Approximate values from a learned model for possibly hypothetical materials:

When KTlSr₂Br₆ (R3, #146) is calculated with ML-r²SCAN+rVV10, the average electron effective mass is 1.07 m_0.
We ran ML-r2SCAN meta-GGA on Ti₄Al₂Cr₂GaSn (P4/mmm, #123) and found that its predicted band-gap energy is 0.00 eV.
When single-layer WS₂/Ir (111) is calculated with ML-r²SCAN+rVV10 with HSE06 band edges (remark: this method failed a lab check), the n-type SBH is 0.86 eV.
We ran ML-r2SCAN meta-GGA on Sr₂TeO₅ (P2₁/c, #14) and found that its average electron effective mass is 0.56 m_0.
When Cs₂LiPuBr₆ (P3̄m1, #164) is calculated with ML-HSE06 hybrid DFT, the predicted band-gap energy is 3.46 eV.
When CsLaP₂S₆ (P2₁/c, #14) is calculated with ML-r2SCAN meta-GGA, the ε∞ (r2SCAN) is 4.49.
When NbIr on a ZnO (101̄0) substrate is calculated with ML-r²SCAN with HSE06 band edges (remark: this method failed a lab check), the n-type SBH is -0.15 eV.
When melt-quenched amorphous Se-Sb-Ga-As (27 at.% Sb, 15 at.% Ga and 12 at.% As, balance Se) is calculated with ML-HSE06 hybrid DFT (remark: a learned potential made the glass), the predicted band gap excluding tail states is 1.77 eV.
When a Fe₃C (110) [Pnma] contact to InGaAs₂ (112) [P4̄m2] [zincblende (110)] is calculated with ML-r²SCAN+rVV10 with HSE06 band edges (remark: this method failed a lab check), the n-type SBH is -0.05 eV.
When a film of SrF₂ (111) [Fm3̄m] on CaS (100) [Fm3̄m], coincidence cell 2 is calculated with ML-r²SCAN+rVV10 with HSE06 band edges, the VBO (SrF₂ relative to CaS) is -4.62 eV.
We ran ML-HSE06 hybrid DFT on BeSnGe₂As₄ (I4̄, #82) and found that its optical dielectric constant is 13.8.
When a vacant O site in SrMnO₂ (Pnma, #62) (growth conditions giving the lowest defect formation energy) is calculated with ML-r²SCAN with HSE06 band edges (remark: further charges may be stable), the formation energy with the Fermi level at midgap is 1.31 eV.
We ran ML-r2SCAN meta-GGA on beryllium in platinum at 600 K and found that its intergranular segregation free energy is -0.39 eV.
We ran ML-r2SCAN meta-GGA on melt-quenched amorphous magnesium titanium tantalum niobium oxide (Ti/(Mg+Ti+Ta+Nb) = 0.36, Ta/(Mg+Ti+Ta+Nb) = 0.15, Nb/(Mg+Ti+Ta+Nb) = 0.12) (remark: a learned potential made the glass) and found that its zero-frequency dielectric constant is 20.6.
When Th₈Co₆Ag₄Pd₂₂Rh₂O₂₃ (P1, #1) is calculated with ML-r2SCAN meta-GGA, the enthalpy of formation is -1.48 eV atom⁻¹.
We ran ML-r²SCAN+rVV10 on melt-quenched amorphous zirconium yttrium hafnium oxide (Y/(Zr+Y+Hf) = 0.3, Hf/(Zr+Y+Hf) = 0.28) (remark: a learned potential made the glass) and found that its Young modulus is 134 GPa.
When Cu on Zn's site in ZnSe (P63mc) (in the growth that favours it most) is calculated with ML-r²SCAN with HSE06 band edges (remark: further charges may be stable), the formation energy with the Fermi level at midgap is 0.13 eV.
When Tm₅Te₄ (P4/nmm, #129) is calculated with ML-r²SCAN+rVV10 (remark: 4f levels left out), the predicted band-gap energy is 0.00 eV.
We ran ML-r²SCAN+rVV10 with HSE06 band edges on a film of SrTe (100) [Fm3̄m] on Si (111) [Fd3̄m], coincidence cell 4 and found that its VBO (SrTe relative to Si) is -1.21 eV.
We ran ML-r2SCAN meta-GGA on a-Co-Fe-B (28 at.% Fe and 17 at.% B, balance Co) (remark: a learned potential made the glass) and found that its mass density is 8.08 g/cm3.
When Te₂O₅ (001) [P2₁] deposited on Sr₂TiO₄ (001) [I4/mmm] is calculated with ML-r²SCAN+rVV10 (remark: this method failed a lab check), the interface separation energy is 0.96 J m⁻².
We ran ML-r²SCAN+rVV10 on NdGaO₃(123̄2) surface (R3̄c, #167) and found that its surface energy is 1.69 J m⁻².
When RbSn₂(PO₄)₃ (R3̄c, #167) is calculated with ML-r2SCAN meta-GGA, the K0 is 120 GPa.
When TiGeVO₆ (P4̄2₁m, #113) is calculated with ML-r²SCAN+U (remark: without LO-TO splitting), the maximum zone-center phonon frequency (no LO-TO splitting) is 828 cm⁻¹.
When an Au (110) [Fm3̄m] contact to Zn₂PN₃ (100) [Cmc2₁] is calculated with ML-r²SCAN+rVV10 with HSE06 band edges (remark: this method failed a lab check), the n-type SBH is 2.50 eV.
When In0.9375Ga0.0625As/In0.75Al0.25As on InP(001) is calculated with ML-HSE06 + SOC (remark: this method failed a lab check), the VBO (In₀.₉₃₇₅Ga₀.₀₆₂₅As relative to In₀.₇₅Al₀.₂₅As) is 0.19 eV.
We ran ML-r2SCAN meta-GGA on an amorphous SiO₂–HfO₂ dielectric stack incorporating a layer of Mg–Ta–O with cation fractions of 50% Mg and 50% Ta (remark: a learned potential made the glass; this method failed a lab check; the HfO2 is largely crystalline) and found that its Vth shift is -0.162 V.
When Nb migration by the vacancy mechanism in ZnTiNb2O8 (R3c) (charge: 1, path: the easiest) is calculated with ML-HSE06 on a learned potential's paths, the barrier height for migration is 2.45 eV.
When Ra₂MgAs₂ (Ibam, #72) (at 300 kelvin) is calculated with ML-r²SCAN+rVV10, the lattice thermal conductivity κ_pure of isotopically pure material is 1.39 W/mK.
When LaMgCuSbN₄ (R3̄m, #166) is calculated with ML-r2SCAN meta-GGA, the enthalpy of formation is -0.37 eV atom⁻¹.
When melt-quenched amorphous aluminum tantalum silicon gallium oxide (Ta/(Al+Ta+Si+Ga) = 0.11, Ga/(Al+Ta+Si+Ga) = 0.11, Si/(Al+Ta+Si+Ga) = 0.1) is calculated with ML-r²SCAN+rVV10 (remark: a learned potential made the glass), the formation energy per atom (E_form) is -3.03 eV atom⁻¹.
We ran ML-r2SCAN meta-GGA on Sc₂Nb₂TlPd₅ (P4/mmm, #123) and found that its Drude plasma energy ħΩ_p is 4.41 eV.